Neither calculated nor measured, every value below is a machine-learned model's estimate of what the named method would find. Some random noise has been added.

For an extra Cl atom between lattice sites and Bi at a site normally held by Ga on neighbouring sites in GaN (remark: all defects neutral), we find the ML-estimated HSE06 pair binding energy to be 2.68 eV.
ML-estimated HSE06 pair binding energy for the first-neighbour pair formed by interstitial Li and the N interstitial in InGaZnO4 (P2/m) (remark: all defects neutral): about 2.5 eV.
As for La2O3 (P-3m1) with one N atom in place of a host O atom sitting right next to a single La vacancy, the pair binding strength (energy by which the neutral pair lies below its separate neutral constituents) with ML-estimated HSE06 comes out at -0.22 eV.
Result for Se occupying one O site and substitutional Au on the In site side by side in In2O3 (Ia-3), ML-estimated HSE06 level, neutral binding energy (referenced to the two isolated neutral defects, positive if pairing is favoured): about 0.76 eV.
For a system consisting of Mn at an interstitial site as a nearest neighbour of one P atom in place of a host N atom in cubic BN (remark: all defects neutral), the ML-estimated HSE06 defect-pair binding energy is 1.1 eV.
ML-estimated HSE06 puts the defect-pair binding energy for the nearest-neighbour pair of substitutional Fe on the Mo site and one Ta atom adsorbed on the sheet in monolayer MoS2 (remark: all defects neutral) at about 3.4 eV.
We consider an interstitial Cl atom immediately neighbouring Si occupying one Ti site in anatase TiO2, for which the ML-estimated HSE06 neutral binding energy (referenced to the two isolated neutral defects, positive if pairing is favoured) is 0.59 eV.
As for the 1NN complex of substitutional Co on the Zn site with the Zn vacancy in ZnSe (F-43m), the neutral-pair binding energy (positive when the pair is more stable than its separate neutral parts) with ML-estimated HSE06 comes out at 2.02 eV.
The ML-estimated HSE06 neutral-pair binding energy (positive when the pair is more stable than its separate neutral parts) for a defect pair in 3C-SiC with a single Be atom replacing Si next to Hf at an interstitial site is about 6.80 eV.
Evaluating the pair binding strength (energy by which the neutral pair lies below its separate neutral constituents) for one Se atom in place of a host N atom as a nearest neighbour of the Ag-on-B substitution in cubic BN with ML-estimated HSE06 gives 3.5 eV.
